## TaSc4Co [P-3m1]
ML-r2SCAN results
permittivity at 633 nm (ε2): 18.5

## cubic calcium arsenide Ca3As2 [Ia-3]
ML-HSE06 results
reflectance below the gap: 0.171